{"compound": "monoclinic As₂Se₂O₉", "space_group": "Cc, monoclinic", "system": "F substituting for O (F_O)", "method": "ML-HSE", "remark": "further charges may be stable", "(0/1−) charge transition level above the VBM [eV]": 3.01}
{"compound": "hexagonal molybdenum rhenium carbide (Mo₂ReC₃)", "space_group": "P-6m2, hexagonal", "method": "ML-r²SCAN", "bulk modulus B0 [GPa]": 366}
{"compound": "CoSi₂/β-Ga₂O₃ (001) Schottky junction", "method": "ML-r²SCAN", "interface energy [J/m^2]": 1.38}
{"compound": "amorphous 59.3SiO₂–30.8SrO–9.9B₂O₃ (mol%)", "method": "ML-r²SCAN+rVV10", "remark": "a learned potential made the glass", "mass density (ρ) [g/cc]": 2.99}
{"compound": "Os(0001) on YF3(001) (β-YF3 structure)", "method": "ML-r²SCAN+rVV10 with HSE06 band edges", "Schottky barrier Φn [eV]": 4.53}
{"compound": "Zr3Ga on amorphous HfO2", "method": "ML-r²SCAN", "remark": "a learned potential made the glass; this method failed a lab check", "Φm,eff [eV]": 3.51}
{"compound": "rhombohedral nickel aluminum germanide (Ni₄Al₃Ge)", "space_group": "R3, rhombohedral", "method": "ML-r²SCAN", "shear modulus μ [GPa]": 90}
{"compound": "Rh (111)/rock salt-structured LiF (001) interface", "method": "ML-r²SCAN+rVV10 with HSE06 band edges", "Schottky barrier Φn [eV]": 6.52}
{"compound": "amorphous Zn72Ge21Mg7 oxide", "method": "ML-r²SCAN+rVV10", "remark": "a learned potential made the glass", "mass density (ρ) [g/cc]": 5.10}
{"compound": "Ni3SnO5", "space_group": "C2/m", "method": "ML-r²SCAN and HSE06", "electronic dielectric constant": 4.31}
{"compound": "Zn₀.₅Cd₀.₅S₀.₈₁₂₅Te₀.₁₈₇₅/InGaAs (In fraction 0.1875) interface, coherently strained to (001)-oriented GaAs", "method": "ML-HSE06 + spin-orbit coupling", "remark": "this method failed a lab check", "band offset CBM(In₀.₁₈₇₅Ga₀.₈₁₂₅As) − CBM(Zn₀.₅Cd₀.₅S₀.₈₁₂₅Te₀.₁₈₇₅) [eV]": 0.02}
{"compound": "monoclinic C₆H₄Cl₂N₂CoO", "space_group": "P2/c, monoclinic", "method": "ML-r²SCAN+rVV10", "remark": "without LO-TO splitting", "highest-frequency Γ mode without LO–TO splitting [cm-1]": 3426}
{"compound": "amorphous 80TiO₂–20HfO₂ (mol%)", "method": "ML-r²SCAN+rVV10", "remark": "a learned potential made the glass", "mass density (ρ) [g/cc]": 5.16}
{"compound": "triclinic CaLaYZnO₆", "space_group": "P-1, triclinic", "method": "ML-r²SCAN", "conduction-band effective mass [m0]": 2.07}
{"compound": "KCdAlAs2", "space_group": "Pnma", "method": "ML-HSE06+D3", "estimated band gap [eV]": 1.27}
{"compound": "bcc molybdenum", "system": "Zr in dilute solid solution", "method": "ML-r²SCAN", "E_sol relative to the pure solute element [eV]": -0.18}
{"compound": "K₀.₅Ag₀.₅NbO₃/Sr₀.₅Pb₀.₅Sn₀.₅Ti₀.₅O₃ interface, coherently strained to (001)-oriented SrHfO₃", "method": "an ML model of a dielectric-dependent hybrid + spin-orbit coupling", "remark": "this method failed a lab check", "band offset CBM(Sr₀.₅Pb₀.₅Sn₀.₅Ti₀.₅O₃) − CBM(K₀.₅Ag₀.₅NbO₃) [eV]": 1.35}
{"compound": "RbIO₃ (11-20) on top of BP (110)", "method": "ML-r²SCAN+rVV10 with HSE06 band edges", "band offset VBM(RbIO₃) − VBM(BP) [eV]": -1.64}
{"compound": "monoclinic Cs₁₁Sc₆Ga₃Br₂F₄₈", "space_group": "C2/c, monoclinic", "method": "ML-r²SCAN", "remark": "without LO-TO splitting", "highest-frequency Γ mode without LO–TO splitting [cm-1]": 640}
{"compound": "Co (0001)/HfO₂ (110) (polar orthorhombic hafnia type) interface", "method": "ML-r²SCAN+rVV10 with HSE06 band edges", "Schottky barrier Φn [eV]": 2.76}
{"compound": "tetragonal strontium yttrium oxide (Sr₈Y₅O)", "space_group": "I-4, tetragonal", "system": "(130) surface plane", "method": "ML-r²SCAN+rVV10", "surface energy per unit area [J/m^2]": 0.58}
{"compound": "trigonal Mg₂Pd₄GaAl intermetallic", "space_group": "P-3m1, trigonal", "method": "ML-r²SCAN", "shear modulus μ [GPa]": 38.8}
{"compound": "cubic lanthanum manganese rhodium oxide (LaMn₃Rh₄O₁₂)", "space_group": "Im-3, cubic", "method": "ML-r²SCAN+U", "conduction-band effective mass [m0]": 1.85}
{"compound": "RuSc on Al₂O₃, with 4.5 interfacial O atoms per nm²", "method": "ML-r²SCAN", "remark": "a learned potential made the glass; this method failed a lab check", "Φm,eff [eV]": 3.74}